{"formula": "Cu(111) on ZnAl2O4(001) (spinel structure)", "xc": "ML-r2SCAN+rVV10 with HSE06 band edges", "n-SBH [eV]": 2.64}
{"formula": "a-Ta–Si–Ti–Te–O (16.2 at.% Ta, 11.6 at.% Si, 1.5 at.% Ti, 1.2 at.% Te and 69.4 at.% O)", "xc": "ML-r2SCAN+rVV10", "remark": "a learned potential made the glass", "Young's modulus [GPa]": 76}
{"formula": "Ni2Zr", "sg": "I4_1/amd", "xc": "ML-PBEsol + SOC", "intrinsic resistivity at 300 K [uOhm cm]": 31.3}
{"formula": "PdGe/In2AsP(001) Schottky junction", "xc": "ML-r2SCAN", "specific interface energy γi [J/m²]": 0.71}
{"formula": "Ni6GeSi", "sg": "P4/mmm", "case": "neutral V_Si center, Si-rich growth conditions", "xc": "ML-r2SCAN", "E_f [eV]": 3.25}
{"formula": "C", "sg": "P6_3/mmc", "case": "isolated Al solute atom", "xc": "ML-r2SCAN+rVV10", "ΔH_sol (elemental solute reference) [eV]": 6.03}
{"formula": "1L-WSi2N4 in contact with AuIn2(111)", "xc": "ML-r2SCAN+rVV10 with HSE06 band edges", "remark": "this method failed a lab check", "n-SBH [eV]": 0.87}
{"formula": "Sr5Ba2As10C2", "sg": "C2", "xc": "ML-HSE06", "estimated electronic band gap [eV]": 1.00}
{"formula": "(111) ZrO2 surface", "sg": "Fm-3m", "case": "from the bulk band edges", "xc": "ML-HSE06", "ionization potential [eV]": 7.81}
{"formula": "Ir", "sg": "Fm-3m", "case": "isolated Cu solute atom", "xc": "ML-r2SCAN", "ΔH_sol (elemental solute reference) [eV]": 0.48}
{"formula": "CuNiMnO4", "sg": "P4322", "xc": "ML-r2SCAN+U", "effective mass of a hole (m*h) [m_e]": 3.3}
{"formula": "Co3Ni3Sb25Os3", "sg": "P-3m1", "xc": "ML-PBEsol", "B0 [GPa]": 103}